Machine-learning estimates, not calculations

When a complex of a Cu_i interstitial and a Ni atom at an interstitial site in diamond is calculated with surrogate HSE06, the neutral binding energy is 1.57 eV.

When Se on O's site next to interstitial Ni in theta-Al2O3 is calculated with surrogate HSE06, the energy released by the reaction Se_O(0) + Ni_i(+2) → Se_O–Ni_i(+2) is 0.53 eV.

We ran ML-estimated HSE06 on an extra F atom between lattice sites as a nearest neighbour of a single H atom replacing Ge in diamond-cubic Ge (space group Fd-3m) and found that its stabilization energy of the pair in H_Ge(-3) + F_i(+1) → H_Ge–F_i(-2) is 1.24 eV.

When the nearest-neighbour pair of substitutional Na on the Si site and Na at an interstitial site in beta-Si3N4 is calculated with ML-HSE06 (remark: shallow levels aren't counted), the ε(+1/0) above the valence band maximum is 0.41 eV.

When a complex of Al on the Cu sublattice and a vacant Cu site at nearest-neighbour separation in cuprite Cu2O is calculated with ML-predicted HSE06, the stabilization energy of the pair in Al_Cu(+2) + v_Cu(-1) → Al_Cu–v_Cu(+1) is 1.6 eV.

We ran ML-HSE06 on interstitial F next to interstitial Li in monoclinic HfO2 and found that its binding energy (positive if they attract) (F_i(0) + Li_i(+1) → F_i–Li_i(+1)) is 0.45 eV.

We ran surrogate HSE06 on the first-neighbour pair formed by one S atom in place of a host O atom and the Ta-on-In substitution in bixbyite In2O3 (remark: shallow levels aren't counted) and found that its depth of the +8/+4 level below the CBM is 2.25 eV.

We ran ML-estimated hybrid DFT (HSE06) on a C self-interstitial paired with a vanadium interstitial in 4H-carborundum (space group P63mc, No. 186) (remark: shallow levels aren't counted) and found that its transition level below conduction band (+2/+1) is 2.41 eV.

When the Ga monovacancy in the first coordination shell of B occupying one Ga site in β-Ga2O3 is calculated with estimated HSE06 (remark: shallow levels aren't counted), the transition level above valence band (+1/-1) is 1.43 eV.

When As(O) diffusing via V(O) [+1] in rock-salt MgO is calculated with surrogate r2SCAN, the rate-limiting migration barrier is 3.46 eV.

When the Fe_Si-V_O pair in α-quartz SiO2 is calculated with estimated HSE06 (remark: shallow levels aren't counted), the ε(+1/0) measured down from the conduction band edge is 3.89 eV.

We ran estimated HSE06 on the Cl interstitial and Br occupying one N site side by side in zinc-blende BN (remark: shallow levels aren't counted) and found that its +3/+2 level, VBM-referenced is 2.08 eV.